A fitted model's guesses

the interface of PbHfO3 with KTaO3, coherently strained to (001)-oriented KNb0.75Sb0.25O3 was studied in an ML model of a dielectric-dependent hybrid+SOC (remark: this method failed a lab check), where its conduction band lineup (KTaO3 measured from PbHfO3) equals -0.19 eV.
Within an ML model of a dielectric-dependent hybrid+SOC, the interface of β-Al0.25In0.25Ga1.5O3 with β-Ga1.25Al0.75O3, coherently strained to (010)-oriented β-AlGaO3 (remark: this method failed a lab check) is found to have a conduction band lineup (β-Al0.75Ga1.25O3 measured from β-Al0.25In0.25Ga1.5O3) of 0.89 eV.
Within an ML model of a dielectric-dependent hybrid+SOC, the interface of SrTi0.5Hf0.5O3 with Pb0.5Sr0.5TiO3, coherently strained to (001)-oriented SrZr0.75Sn0.25O3 (remark: this method failed a lab check) is found to have a conduction band lineup (Sr0.5Pb0.5TiO3 measured from SrHf0.5Ti0.5O3) of -0.92 eV.
the interface of Sr0.5Pb0.5Zr0.5Hf0.5O3 with PbTi0.5Hf0.5O3, coherently strained to (001)-oriented Sr0.5Pb0.5Zr0.5Hf0.5O3 was studied in an ML model of a dielectric-dependent hybrid+SOC (remark: this method failed a lab check), where its conduction band lineup (PbHf0.5Ti0.5O3 measured from Sr0.5Pb0.5Zr0.5Hf0.5O3) equals -1.08 eV.
Within an ML model of a dielectric-dependent hybrid+SOC, the interface of β-Al0.25In0.25Ga1.5O3 with β-Ga0.5Al1.5O3, coherently strained to (−201)-oriented β-Ga2O3 (remark: this method failed a lab check) is found to have a conduction band lineup (β-Al1.5Ga0.5O3 measured from β-Al0.25In0.25Ga1.5O3) of 1.08 eV.
the interface of PbTi0.75Hf0.25O3 with SrTi0.25Sn0.75O3, coherently strained to (001)-oriented SrZr0.25Ti0.75O3 was studied in an ML model of a dielectric-dependent hybrid+SOC (remark: this method failed a lab check), where its conduction band lineup (SrSn0.75Ti0.25O3 measured from PbHf0.25Ti0.75O3) equals 1.37 eV.
Within an ML model of a dielectric-dependent hybrid+SOC, the interface of NaTaO3 with CaSn0.75Hf0.25O3, coherently strained to (001)-oriented Ba0.5Ca0.5TiO3 (remark: this method failed a lab check) is found to have a conduction band lineup (CaHf0.25Sn0.75O3 measured from NaTaO3) of 1.06 eV.
the interface of β-Al0.5In0.25Ga1.25O3 with β-Ga1.25Al0.75O3, coherently strained to (010)-oriented β-In0.5Ga1.5O3 was studied in an ML model of a dielectric-dependent hybrid+SOC (remark: this method failed a lab check), where its conduction band lineup (β-Al0.75Ga1.25O3 measured from β-Al0.5In0.25Ga1.25O3) equals 0.43 eV.
La0.5Y0.5Al0.25Sc0.75O3/Ba0.5Sr0.5HfO3 on PbHfO3(001) was studied in an ML model of a dielectric-dependent hybrid+SOC (remark: this method failed a lab check), where its conduction band lineup (Ba0.5Sr0.5HfO3 measured from La0.5Y0.5Al0.25Sc0.75O3) equals -0.61 eV.
Within an ML model of a dielectric-dependent hybrid+SOC, the interface of β-AlGa0.75In0.25O3 with β-Al0.25In0.25Ga1.5O3, coherently strained to (−201)-oriented β-Al1.25In0.25Ga0.5O3 (remark: this method failed a lab check) is found to have a conduction band lineup (β-Al0.25In0.25Ga1.5O3 measured from β-AlIn0.25Ga0.75O3) of -0.52 eV.
Within an ML model of a dielectric-dependent hybrid+SOC, LaScO3/La0.5Bi0.5Sc0.5In0.5O3 on PrScO3(001) (remark: this method failed a lab check) is found to have a conduction band lineup (La0.5Bi0.5Sc0.5In0.5O3 measured from LaScO3) of -1.42 eV.
the interface of KNbO3 with BaSn0.5Hf0.5O3, coherently strained to (001)-oriented La0.5Bi0.5Al0.25In0.75O3 was studied in an ML model of a dielectric-dependent hybrid+SOC (remark: this method failed a lab check), where its conduction band lineup (BaHf0.5Sn0.5O3 measured from KNbO3) equals 3.45 eV.